| Compound | Symmetry | Method | Remark | Result |
|---|---|---|---|---|
| MgSiO3 | Pm-3m | ML-r²SCAN | - | ΔHf -2.59 eV per atom |
| C8H10CuN4O6 | P-1, #2 | ML-HSE06 | - | estimated E_gap 3.90 eV |
| Mg3SbN | R-3c, #167 | ML-r²SCAN | - | ΔHf -0.75 eV per atom |
| NaNb2In5CuO14 | C2 | ML-HSE06 | - | optical dielectric constant 4.23 |
| K0.5Ag0.5NbO3/K0.5Na0.5SbO3 on BaSnO3(001) | - | an ML model of a dielectric-dependent hybrid + spin-orbit coupling | this method failed a lab check | valence band offset Ev(K0.5Ag0.5NbO3) − Ev(K0.5Na0.5SbO3) 0.58 eV |
| amorphous HfZrSiAlOx (Hf:Zr:Si:Al = 59:17:13:11) | - | ML-r²SCAN | a learned potential made the glass | dielectric constant κ (static) 16.3 |
| two-layer Bi3Cl4 slab | - | ML-r2SCAN+rVV10 | this method failed a lab check | separation energy per unit area 0.230 J/m^2 |
| Y4Co2Zn | R-3m, #166 | ML-r²SCAN | - | plasma frequency 2.43 eV |